ML-r2SCAN+rVV10 gives the (10-1) surface of Cs6YSb3 in P21/m an ionization energy of 1.84 eV.

ML-r2SCAN with HSE06 band edges gives Li replacing Mg in Mg3 O4 Zn1 in Cm (at the chemical potential limit most favorable to the defect) (remark: further charges may be stable) a formation energy with the Fermi level at midgap of 0.57 eV.

ML-r2SCAN+rVV10 predicts that amorphous Ti44Zr40Ba16 oxide (remark: a learned potential made the glass) has an E_form of -3.50 eV atom⁻¹.

ML-r2SCAN with HSE06 band edges predicts that Ni2Si on GaN(10-10) (remark: this method failed a lab check) has an n-type barrier height of 0.95 eV.

ML-DFT (r2SCAN) predicts that a crystalline CrNi gate on amorphous ZrO2, with 4.5 interfacial O atoms per nm² (remark: a learned potential made the glass) has an unrelaxed work of separation of 2.83 J m-2.

an ML model of the study of a defect (r2SCAN, against HSE06's band edges) predicts that Zr replacing In in Ga1 In1 P2 in P-4m2 (remark: further charges may be stable) has a defect formation energy E_f (E_F at midgap, most favorable chemical potentials) of 2.03 eV.

ML-r2SCAN with hybrid band edges gives amorphous Nb0.8Hf0.2O2.4 on Ge (remark: a learned potential made the glass; this method failed a lab check) a conduction band offset ΔE_c (positive if lower in Ge) of 1.21 eV.

ML-hybrid DFT (HSE06) gives F15 Fe3 In1 Sn1 Zn1 in I-4c2 an ε_∞ of 2.31.

ML-r2SCAN+rVV10 predicts that a neutral As vacancy in As2Te3 in P-1 (As-rich) has an E_f of 0.92 eV.

ML-r2SCAN, quasi-harmonic to first order gives Be1 Ni1 Ta2 in P4/nmm a mean linear thermal expansion coefficient at 300 K from r2SCAN of 7.5 10⁻⁶/K.

ML-r2SCAN with HSE06's shift predicts that amorphous 48.1Al2O3–31.1ZrO2–20.7HfO2 (mol%) (remark: a learned potential made the glass; this method failed a lab check) has an estimated Tauc band gap of 5.56 eV.

ML-DFT (r2SCAN) gives BaSrCaHfTa2O10 in Immm an electron effective mass of 0.65 m₀.